Machine-learning estimates, not calculations

rhombohedral TlSbTe2(0001) with a cubic Al(111) overlayer / ML-estimated r2SCAN+rVV10 (remark: this method failed a lab check: work of separation) / work per unit area to separate the interface into two free surfaces: 0.37 J/m^2
cubic BN(110) with an orthorhombic Nb2C(100) overlayer / ML-estimated r2SCAN+rVV10 (remark: this method failed a lab check: work of separation) / work per unit area to separate the interface into two free surfaces: 2.18 J/m^2
Ga(010) in contact with KCl(110) / ML-estimated r2SCAN+rVV10 (remark: this method failed a lab check: a work of adhesion's change between two substrates) / reversible work per unit area to separate the interface into two free surfaces: 0.37 J/m^2
cubic TmMg(100) with a tetragonal TiAlN2(001) [rock salt (100)] overlayer / ML-estimated r2SCAN+rVV10 / work per unit area to separate the interface into two free surfaces: 2.29 J/m^2
orthorhombic SrCaSi(001) with a rhombohedral AlF3(0001) overlayer / ML-estimated r2SCAN+rVV10 / work per unit area to separate the interface into two free surfaces: 1.61 J/m^2
monoclinic AsS2(100) with a hexagonal TaSi2(0001) overlayer / ML-estimated r2SCAN+rVV10 (remark: this method failed a lab check: work of separation) / work per unit area to separate the interface into two free surfaces: 1.84 J/m^2
P-421c Pd4S(100) on P-3m1 Ba5Nb4O15(0001) / ML-estimated r2SCAN+rVV10 (remark: this method failed a lab check: work of separation) / work per unit area to separate the interface into two free surfaces: 1.16 J/m^2
hexagonal TaB2(10-12) with an orthorhombic Nb2B3(010) overlayer / ML-estimated r2SCAN+rVV10 / work per unit area to separate the interface into two free surfaces: 5.35 J/m^2
hexagonal PtSb(10-10) with an orthorhombic Pt2Ge3(100) overlayer / ML-estimated r2SCAN+rVV10 / work per unit area to separate the interface into two free surfaces: 1.65 J/m^2
P63/mmc Zr(10-10) on I41md TaP(101) / ML-estimated r2SCAN+rVV10 / work per unit area to separate the interface into two free surfaces: 4.32 J/m^2
hexagonal Re(0001) with an orthorhombic NiGe(001) overlayer / ML-estimated r2SCAN+rVV10 / work per unit area to separate the interface into two free surfaces: 3.44 J/m^2
rhombohedral NaInS2(10-11) with a cubic Na(110) overlayer / ML-estimated r2SCAN+rVV10 (remark: this method failed a lab check: work of separation) / work per unit area to separate the interface into two free surfaces: 0.74 J/m^2
cubic NaCl(100) with a cubic Fe3Si(100) overlayer / ML-estimated r2SCAN+rVV10 (remark: this method failed a lab check: work of separation) / work per unit area to separate the interface into two free surfaces: 0.45 J/m^2
hexagonal CdS(11-20) with a tetragonal Nb5Se4(110) overlayer / ML-estimated r2SCAN+rVV10 (remark: this method failed a lab check: work of separation) / work per unit area to separate the interface into two free surfaces: 0.66 J/m^2
P-62m SrP(10-10) on R-3m Ba2NF(10-14) / ML-estimated r2SCAN+rVV10 / work per unit area to separate the interface into two free surfaces: 1.04 J/m^2
rhombohedral RbLaSe2(0001) with a tetragonal BaTe3(100) overlayer / ML-estimated r2SCAN+rVV10 / work per unit area to separate the interface into two free surfaces: 0.32 J/m^2